ML estimates for known or invented materials (not simulated directly):

* Sc3RuC4 on ZnO(0001): ML-r2SCAN interfacial energy γ -4.64 J m-2
* Os/diamond (110) contact: ML-r2SCAN interfacial energy γ 4.74 J m-2
* PdH/ZnS (110) contact: ML-r2SCAN interfacial energy γ 0.54 J m-2
* ZrNi/3C-SiC (100) contact: ML-r2SCAN interfacial energy γ 1.42 J m-2